Estimates, from a fitted model

Columns: ML-estimated indentation hardness [gigapascals]; ML-estimated thermal conductivity [W m⁻¹ K⁻¹]; ML-estimated Debye temperature [kelvin]; ML-estimated heat of formation [eV/atom]; ML-estimated volume per atom [Å³]
V0.68Al0.32 is 4.42, 19.7, 532, -0.19, 14.23
Pt2MnB2 is 8.4, 14.1, 294, -0.30, 11.31
Pd2.4Ni0.6S2 is 2.66, 9.7, 279, -0.36, 15.50
PrTa3Se9 is 2.74, 1.03, 204, -1.1, 23.5
Fe2.01Cd0.0009Mn0.0291Mo2.98O8 is 6.2, 4.78, 437, -1.9, 11.13
Zr0.75Sn0.25F1.5 is 6.6, 3.50, 310, -3.0, 15.44
BCr5PtSc2 is 9.0, 5.3, 424, -0.34, 13.92
I4/mcm Ti5SiB2 is 16.2, 20.7, 651, -0.72, 13.48
BeRu5Sc2Si2 is 9.4, 21.3, 418, -0.69, 13.99
Ag2Ni3S4 is 1.32, 5.8, 258, -0.34, 15.97
P2S5 is 0.89, 3.58, 210, -0.24, 25.2
Ga2S5 is 2.34, 2.31, 271, -0.63, 22.1
Ga9.6Co20.4Cu26.47Fe3.53Ni40 is 2.73, 55, 391, -0.11, 11.52
Dy2H2C is 6.3, 4.62, 376, -0.66, 13.88
NdP2Ru2 is 7.0, 13.1, 360, -1.1, 16.44
Ti0.26W0.74C is 27.8, 37.3, 621, -0.37, 10.36
TiCu2Si is 6.5, 20.1, 401, -0.38, 13.07
Ta0.29W0.71C is 22.5, 54, 622, -0.33, 10.56
K5Se27Ti6Tl is 1.20, 0.69, 180, -0.9, 27.0
Hg2O3Rb2 (P21/c, No. 14) is 1.45, 1.12, 143, -1.0, 22.5
Nd2Se7Si2 is 2.47, 0.79, 221, -1.3, 25.8
Ta0.945Zr0.055 is 2.15, 35.2, 262, -0.02, 18.39
Nd4O8Ti is 8.0, 1.58, 412, -3.7, 14.52
MoZn12 is 3.67, 27.7, 314, -0.06, 14.91
GaHfW is 7.4, 13.8, 296, -0.35, 17.27
Ni0.93Rh0.07 is 1.57, 95, 450, -0.01, 11.14
Al7Fe2Gd6Ge4Mg is 5.8, 2.79, 333, -0.66, 19.76
SrSmAgS3 is 2.21, 1.13, 263, -1.8, 23.5
Ba2S3O11 is 1.73, 1.88, 287, -2.3, 14.61
C2/c Y2Co5Rh3 is 4.69, 16.0, 312, -0.34, 15.16
Bi2PbSe2Te2 is 0.66, 0.79, 167, -0.30, 31.0
Cd0.3Ca0.7PtF6 is 2.64, 1.26, 226, -2.3, 14.12